melt-quenched amorphous 52Ta₂O₅-27Al₂O₃-21Nb₂O₅ (mol%) | ML-r2SCAN (remark: a learned potential made the glass) | ε(0): 15.2
melt-quenched amorphous Al₃₁Sb₁₃Se₅₆ | ML-r2SCAN (remark: a learned potential made the glass) | ε(0): 12.8
amorphous Mg58Ge15Ti14Fe13 oxide | ML-r2SCAN (remark: a learned potential made the glass) | ε(0): 12.4
amorphous Ga71In16Si13 oxide | ML-r2SCAN (remark: a learned potential made the glass) | ε(0): 10.8
melt-quenched amorphous 71.8SiO₂-28.2Nb₂O₅ (mol%) | ML-r2SCAN (remark: a learned potential made the glass) | ε(0): 8.5
amorphous La49Ca27Mo24 oxide | ML-r2SCAN (remark: a learned potential made the glass) | ε(0): 19.4
melt-quenched amorphous 49MgO-45HfO₂-6TiO₂ (mol%) | ML-r2SCAN (remark: a learned potential made the glass) | ε(0): 16.1
amorphous Hf78Si17La5 oxide | ML-r2SCAN (remark: a learned potential made the glass) | ε(0): 16.1
amorphous Hf67Zr18Mg15 oxide | ML-r2SCAN (remark: a learned potential made the glass) | ε(0): 19.4
melt-quenched amorphous 84SiO₂-10SrO-6ZrO₂ (mol%) | ML-r2SCAN (remark: a learned potential made the glass) | ε(0): 5.34
amorphous Ge42Ga17Sb11Te30 | ML-r2SCAN (remark: a learned potential made the glass) | ε(0): 23.9
melt-quenched amorphous 37.9Al₂O₃-62.1SrO (mol%) | ML-r2SCAN (remark: a learned potential made the glass) | ε(0): 10.4
melt-quenched amorphous In₂₉Zr₃₅Te₃₆ | ML-r2SCAN (remark: a learned potential made the glass) | ε(0): 23.4
amorphous Zn54In42Al4 oxide | ML-r2SCAN (remark: a learned potential made the glass) | ε(0): 14.1
melt-quenched amorphous 46.4Ga₂O₃-35.5Ta₂O₅-18.2HfO₂ (mol%) | ML-r2SCAN (remark: a learned potential made the glass) | ε(0): 13.9
melt-quenched amorphous Ge₄₂Sb₁₆Te₃₃Sn₉ | ML-r2SCAN (remark: a learned potential made the glass) | ε(0): 36.4
melt-quenched amorphous 21.2La₂O₃-40ZrO₂-25.5HfO₂-13.3TiO₂ (mol%) | ML-r2SCAN (remark: a learned potential made the glass) | ε(0): 23.2
melt-quenched amorphous 75ZrO₂-13SiO₂-12BaO (mol%) | ML-r2SCAN (remark: a learned potential made the glass) | ε(0): 18.8
melt-quenched amorphous B₀.₇₈Si₀.₂₂O₀.₈₂₂N₀.₅₂₅ | ML-r2SCAN (remark: a learned potential made the glass) | ε(0): 4.35
melt-quenched amorphous Si₀.₅₃Zr₀.₃₅Al₀.₁₂O₁.₅₀₉N₀.₂₈₇ | ML-r2SCAN (remark: a learned potential made the glass) | ε(0): 10.2
amorphous Zr47Ta39Nb14 oxide | ML-r2SCAN (remark: a learned potential made the glass) | ε(0): 21.4
amorphous Ge63As13Se24 | ML-r2SCAN (remark: a learned potential made the glass) | ε(0): 21.7
amorphous Al52Sn37Ga11 oxide | ML-r2SCAN (remark: a learned potential made the glass) | ε(0): 11.4
amorphous Mg57Al43 oxide | ML-r2SCAN (remark: a learned potential made the glass) | ε(0): 9.3